formula & symmetry & theory & volume-normalised absorption cross-section of a small spherical particle in water over 700–1350 nm [μm²/μm³] \\
\hline
Ca2Zr3Ir2As4 & Fmmm & ML-r2SCAN meta-GGA & 6.47 \\